LaGa5Ta (space group P4/nmm)
functional: ML-PBEsol
estimated electronic band gap: 0.00 eV

Sr3Sc4O9 (space group R-3m), vacancy on the oxygen sublattice (V(O))
functional: ML-r²SCAN with HSE06 band edges
remark: further charges may be stable
trap level Et − Ev (1+/0): 3.95 eV

calcium hydride chloride (001)/indium phosphide (110)
functional: ML-r²SCAN+rVV10
remark: this method failed a lab check
work of separation per unit area: 0.25 J m⁻²

non-crystalline Si17.7Ta15.1O55.1N12.1
functional: ML-r2SCAN
remark: a learned potential made the glass
E_form: -2.52 eV atom⁻¹